Approximate values: calculated results with some random noise added.

The change in n-type Schottky barrier height that approximate HSE06 (VASP, unrelaxed) assigns to wide sample 1 of the Si/amorphous Ti₀.₅₀Si₀.₅₀ interface with As in place of Si at site 7 of layer 2 (surrounded by 2 Ti and 4 Si) is -0.1 eV.
Checked the approximate r2SCAN with HSE06 band edges p-type Schottky barrier for Ta3Sn on diamond(001) (remark: this method failed its lab check) and got 1.1 eV.
Approximate r2SCAN+rVV10 with HSE06 band edges predicts the CBM of SnS relative to MoTeSe for a SnS/MoTeSe heterobilayer to be about 1.0 eV.
For Mg migration by the vacancy mechanism in Ag (Fm-3m, fcc, on Ag's site, paired with a vacancy of Ag), we find the approximate r2SCAN binding energy of the solute-vacancy pair (positive when bound) to be about 0.06 eV.
For the W_sep (unrelaxed) of BiOs on amorphous HfO2 (remark: a learned potential made the glass), approximate r2SCAN yields about 0.34 J/m^2.
For S in place of Ge or Si at the interface of Si0.5Ge0.5 on Si(001) (1.69×10¹⁴ per cm²) (remark: the alloy is an ordered stand-in), the energy at the substitutional site in the sixth Si atomic layer relative to the main interface site expected from approximate r2SCAN is about 0.0 eV.
The approximate r2SCAN functional places the upper bound on the migration barrier in the (0 1 0) plane for migration of the Mg interstitial in ordered ferroelectric HfO₄Zr (q = +2) at about 2.86 eV.
Turning to Hf-site Ta paired with O-site N (Ta_Hf–N_O) in hafnium oxide (HfO₂) (No. 29), the approximate HSE06 charge-state transition level (+3/+2) referenced to the VBM amounts to about 1.53 eV.
For the 3D migration energy E_m (upper bound) of N migration by the vacancy mechanism in SnO2 (P42/mnm, rutile, on O's site, paired with a vacancy of O, charge +1), approximate r2SCAN yields about 2.15 eV.
The approximate HSE06 value of the segregation energy from bulk GaAs for O as an interstitial at the interface of GaAs on Ge(001) (1.55×10¹⁴ per cm²) (remark: a nearly equal site gives another shift) is -0.5 eV.
The predicted binding energy E_b (energy cost of separating the pair) for Mg_Ti⁰ + Y_Ti⁺¹ -> (Mg_Ti–Y_Ti)⁺¹ for Ti-site Y paired with Ti-site Mg (Y_Ti–Mg_Ti) in anatase (O₂Ti) (remark: the host may rearrange around Mg_Ti–Y_Ti(+1); a lower state of Mg_Ti–Y_Ti(+1) may be missing; the host may rearrange around Y_Ti(+1)), using approximate r2SCAN, is about 0.73 eV.
Note that the approximate r2SCAN+rVV10 with HSE06 band edges n-type Schottky barrier for CuSe₂(101) [Pnnm]/GeSe(100) [Pnma] (remark: this method failed a lab check: a barrier's change between two metals on one substrate) is about 1.4 eV.
For the p-type Schottky barrier for the ZnS(110)–Gd interface (remark: this method failed a lab check: a barrier's change between two contacts on one III–V crystal; this method failed a lab check: a barrier's change between two nitrides or other such compounds on Si or Ge; 4f levels left out), the approximate r2SCAN with HSE06 band edges value is about 2.7 eV.
